Rough figures, taken from calculations and perturbed at random.

Density functional theory with approximate PBE0 puts the charge-state transition level (4+/2+) referenced to the VBM for Mg on Hf's site next to S on O's site in monoclinic HfO2 (P21/c) (remark: Mg_Hf–S_O(+4) may not be converged) at about 1.38 eV.
Turning to a Σ11(113) grain boundary in Mo with its roomy atom taken out and its tight atom taken out, the approximate r²SCAN segregation energy per defect amounts to -3.25 eV.
In this work, the migration energy (E_m) for three-dimensional transport for Ga migration by the interstitial mechanism in InP (F-43m, zinc-blende, charge +1) at the approximate r²SCAN level is 1.1 eV.
For the conduction-band offset (SrV2O6 minus SnO) for Pnma SrV2O6(001) on P4/nmm SnO(001), the approximate r²SCAN+rVV10 with HSE06 band edges value is about 0.82 eV.
The approximate HSE functional places the migration energy (E_m) parallel to [1 -1 0] for migration of the Ru interstitial in rutile SnO2 (P42/mnm, q = +3, unpaired electrons: 1) (remark: r2SCAN's barrier changed by -0.32 eV from the smaller supercell to the larger, so it may not be converged in the cell's size; If the spin changes on the way, to 3 unpaired electrons, the barrier in r2SCAN could be as low as 1.95 eV; If the spin changes on the way, to 3 unpaired electrons, the barrier in HSE06 could be as low as 2.03 eV) at about 2.04 eV.
The charge-state transition level (0/2-) referenced to the VBM for the H-La pair (H_i–La_Hf) in HfSiO4 (I41/amd), according to approximate HSE, is about 4.06 eV.
According to approximate r²SCAN+rVV10 with HSE06 band edges, the valence-band offset (La2O3 minus OsAs2) for the trigonal La2O3(0001)/orthorhombic OsAs2(010) interface equals about -1.6 eV.
The approximate PBE0 data give the binding energy for N_O× + Cu_i•• ⇌ (N_O-Cu_i)•• (> 0 is attractive) for the Cu-N pair (Cu_i–N_O) in α-quartz SiO2 (P3221) as about 0.76 eV.
For the shift in the Schottky barrier for electrons of B for Si in plane 1 (site 1, with 1 Ti, 1 Ge and 3 Si as neighbours) at a contact of amorphous Ti0.50(Si,Ge)0.50 on Si0.5Ge0.5, sample 18, approximate r²SCAN (VASP, relaxed) yields 0.18 eV.
System: Ca on Hf's site next to Nb on Hf's site in monoclinic HfO2 (P21/c); functional: approximate PBE0; charge-state transition level (2-/3-) referenced to the VBM: about 5.79 eV.
Approximate r²SCAN+rVV10 with HSE06 band edges puts the n-type barrier height for Cu(111) deposited on LaInO3(001) at 0.91 eV.
System: 1L phosphorene/ZrSiTe; functional: approximate r²SCAN+rVV10; unrelaxed interfacial cleavage energy: 0.21 J/m2.
